Surrogate-model predictions

formula  theory  remark  result
Pm-3m ScAl3(111) on R-3m Th3N4(0001)  surrogate r2SCAN+rVV10  this method failed a lab check: work of separation  work of interfacial separation 1.52 J/m^2
RuSi (100) with a Pt (110) overlayer  surrogate r2SCAN+rVV10  this method failed a lab check: work of separation  work of interfacial separation 4.11 J/m^2
Pt3Sn (111)/rock salt-type VC (001) stack  surrogate r2SCAN+rVV10  this method has passed no lab check, and failed one on pairs that react  work of separation (WoS) 2.11 J/m^2
Tb2O2Te (103) with an AlSb (110) overlayer  surrogate r2SCAN+rVV10  -  work of interfacial separation 0.79 J/m^2
RbSmSe2 (10-14) with a NbB2 (10-11) overlayer  surrogate r2SCAN+rVV10  this method failed a lab check: work of separation  work of interfacial separation 0.93 J/m^2
Co2B (101) with a SmRh (100) overlayer  surrogate r2SCAN+rVV10  -  work of interfacial separation 4.1 J/m^2
Ta2GaC (0001) with a TaSi2 (10-10) overlayer  surrogate r2SCAN+rVV10  -  work of interfacial separation 4.27 J/m^2
WC (10-11) with a Ho (0001) overlayer  surrogate r2SCAN+rVV10  -  work of interfacial separation 3.82 J/m^2
Rb3AuO (110) with a LaTaO4 (100) overlayer  surrogate r2SCAN+rVV10  -  work of interfacial separation 1.08 J/m^2
Ta(110) on Sr-ended SrZrO3(010) (orthorhombic perovskite structure)  surrogate r2SCAN+rVV10  this method failed a lab check: a work of adhesion's change between two substrates  work of separation (WoS) 1.41 J/m^2
NiS (02-21) with a NiAl (110) overlayer  surrogate r2SCAN+rVV10  -  work of interfacial separation 1.81 J/m^2
TlBiS2 (10-14) with a LaPd3 (110) overlayer  surrogate r2SCAN+rVV10  this method failed a lab check: work of separation  work of interfacial separation 1.73 J/m^2
Cu3Au (111)/C49-type HfSi2 (101) stack  surrogate r2SCAN+rVV10  this method has passed no lab check, and failed one on pairs that react  work of separation (WoS) 2.67 J/m^2
P42/mnm RuO2(110) on Im-3m Mo(100)  surrogate r2SCAN+rVV10  -  work of interfacial separation 5.05 J/m^2
Fe(110) on TiSi2(001) (C54 structure)  surrogate r2SCAN+rVV10  this method has passed no lab check, and failed one on pairs that react  work of separation (WoS) 4.63 J/m^2
Pd2Ge (10-10) with a Zr9S2 (001) overlayer  surrogate r2SCAN+rVV10  -  work of interfacial separation 4.04 J/m^2